Estimated by a model fitted to DFT

Crystal & Functional & Remark & Work of separation [J/m²] \\
\hline
ZrTe$_3$(001) [P2$_1$/m] with a CuAu(110) [P4/mmm] overlayer & ML-estimated r2SCAN+rVV10 & - & 1.06 \\
NbB(010) [Cmcm] with a LuPd(100) [Pm$\bar{3}$m] overlayer & ML-estimated r2SCAN+rVV10 & - & 3.68 \\
Pnma Co2Si(001) on P-3m1 Sm2O2S(01-11) & ML-estimated r2SCAN+rVV10 & this method failed a lab check: work of separation & 1.35 \\
R-3m PdCoO2(0001) on Pbcn MgNb2O6(010) & ML-estimated r2SCAN+rVV10 & this method failed a lab check: work of separation & 2.08 \\
W(110) [Pm$\bar{3}$n] with a Ta$_5$Si$_3$(110) [I4/mcm] overlayer & ML-estimated r2SCAN+rVV10 & - & 5.84 \\
CuInSe$_2$(110) [I$\bar{4}$2d] with a KH(110) [Fm$\bar{3}$m] overlayer & ML-estimated r2SCAN+rVV10 & - & 1.14 \\
valentinite-type Sb$_2$O$_3$(100) covered by CuPd(110) & ML-estimated r2SCAN+rVV10 & this method failed a lab check: a work of adhesion's change between two substrates & 0.75 \\
AuSn(10$\bar{1}$1) [P6$_3$/mmc] with a PdSi(111) [Pnma] overlayer & ML-estimated r2SCAN+rVV10 & - & 1.89 \\
Fe$_3$Al$_2$Si$_4$(010) [Cmcm] with a NiGe(001) [Pnma] overlayer & ML-estimated r2SCAN+rVV10 & - & 2.93 \\
SrZnO$_2$(001) [Pnma] with a VB$_2$(10$\bar{1}$1) [P6/mmm] overlayer & ML-estimated r2SCAN+rVV10 & this method failed a lab check: work of separation & 1.57 \\
HoMg(110) [Pm$\bar{3}$m] with a WB$_2$(10$\bar{1}$2) [P6$_3$/mmc] overlayer & ML-estimated r2SCAN+rVV10 & - & 3.21 \\
CsPbF$_3$(110) [Pm$\bar{3}$m] with a Co$_2$MnGa(110) [Fm$\bar{3}$m] overlayer & ML-estimated r2SCAN+rVV10 & this method failed a lab check: work of separation & 0.93 \\